Estimates from a network trained on simulations for materials that may not exist (not simulated directly)

ML-DFT (r2SCAN) run on orthorhombic Ca-Mg-Zn compound Ca2MgZn2 (Cmmm, orthorhombic) finished: formation enthalpy = -0.19 eV atom⁻¹
ML-r2SCAN with HSE06's shift run on a-Al0.65Si0.2Hf0.15O1.68 (remark: a learned potential made the glass; this method failed a lab check) finished: predicted Tauc bandgap Eg = 6.07 eV
ML-DFT (r2SCAN) run on Mn2SnSiO6 (Cmmm) finished: electronic contribution to the dielectric constant = 4.01
ML-r2SCAN+rVV10 run on cubic Ba2CaTeO6 (Fm-3m, cubic), (111) facet finished: ionisation energy = 3.38 eV